Surrogate-model predictions

- Os(10$\bar{1}$1)/LaCd(111): ML-predicted r²SCAN+rVV10 work of separation 3.54 J/m²
- film of Pt(001) on YAlO$_3$(010): ML-predicted r²SCAN+rVV10 (remark: this method failed a lab check: a work of adhesion's change between two substrates) work of separation 2.41 J/m²
- Fm-3m Ca(100) on Pm-3m HfRu(111): ML-predicted r²SCAN+rVV10 work of separation 2.72 J/m²
- HfRu(110)/CuInSe$_2$(110): ML-predicted r²SCAN+rVV10 (remark: this method failed a lab check: work of separation) work of separation 2.33 J/m²
- I-4 Zr3Te(110) on Cmc21 Zn2PN3(100): ML-predicted r²SCAN+rVV10 (remark: this method failed a lab check: work of separation) work of separation 3.02 J/m²
- Pm-3m YAg(110) on Pm-3n Mo3Ga(110): ML-predicted r²SCAN+rVV10 work of separation 3.2 J/m²
- LaRh(010)/B$_{13}$C$_2$(0001): ML-predicted r²SCAN+rVV10 work of separation 3.06 J/m²
- Fm-3m Cu(110) on Pm-3m ZrIr3(100): ML-predicted r²SCAN+rVV10 work of separation 4.05 J/m²
- Ir$_4$Si$_5$(001)/Mo$_2$C(101): ML-predicted r²SCAN+rVV10 work of separation 4.6 J/m²
- NbPd$_3$(101)/SrZn$_2$P$_2$(0001): ML-predicted r²SCAN+rVV10 (remark: this method failed a lab check: work of separation) work of separation 3.01 J/m²
- Nb$_5$N$_6$(10$\bar{1}$2)/FePt(101): ML-predicted r²SCAN+rVV10 work of separation 2.07 J/m²
- Ti$_3$Se$_4$(10$\bar{1}$0)/rhombohedral InSe(0001): ML-predicted r²SCAN+rVV10 (remark: this method failed a lab check: work of separation) work of separation 0.62 J/m²
- NiSi$_2$(111)/Bi$_2$Ru$_2$O$_7$(111): ML-predicted r²SCAN+rVV10 work of separation 3.5 J/m²
- Pt$_2$Ge(11$\bar{2}$1)/V$_2$AlC(0001): ML-predicted r²SCAN+rVV10 work of separation 4.83 J/m²
- TaS$_2$(0001)/hexagonal CdSe(0001)B: ML-predicted r²SCAN+rVV10 (remark: this method failed a lab check: work of separation) work of separation 0.41 J/m²
- CoAl(100)/Ta$_2$N(10$\bar{1}$0): ML-predicted r²SCAN+rVV10 work of separation 5.14 J/m²
- Ti(0001) on HfSi(111) (FeB structure): ML-predicted r²SCAN+rVV10 (remark: this method has passed no lab check, and failed one on pairs that react) work of separation 4.13 J/m²
- Pm-3m TiRe(110) on I-42m V3S(100): ML-predicted r²SCAN+rVV10 work of separation 4.74 J/m²
- Y$_5$Ge$_3$(10$\bar{1}$0)/In(110): ML-predicted r²SCAN+rVV10 work of separation 2.08 J/m²
- Ni$_3$Si(111)/Pa(110): ML-predicted r²SCAN+rVV10 work of separation 4.22 J/m²
- ScPt(110)/SrNb$_2$O$_6$(010): ML-predicted r²SCAN+rVV10 (remark: this method failed a lab check: work of separation) work of separation 1.53 J/m²
- t-ZrO$_2$(100)/MgSe$_2$(110): ML-predicted r²SCAN+rVV10 work of separation 1.06 J/m²
- Fe$_2$B(001)/LiPb(11$\bar{2}$0): ML-predicted r²SCAN+rVV10 work of separation 2.05 J/m²
- Ni(001) on KCl(110) (rock salt structure): ML-predicted r²SCAN+rVV10 (remark: this method failed a lab check: a work of adhesion's change between two substrates) work of separation 0.62 J/m²